Properties predicted by machine learning for known or invented materials:

With ML-PBEsol, we obtain for the Ta3NiB7 (0 1 2) surface (Cmcm) a surface energy σ of 2.28 J/m2.